Q: What does ML-r2SCAN give for LiMg2IO6 (R3)?
A: The Poisson coefficient is 0.248.

Q: What does ML-r2SCAN give for ZrTi3Sn2C2 (P-43m)?
A: The binding energy per atom relative to free atoms (SOC included) is 5.85 eV/atom.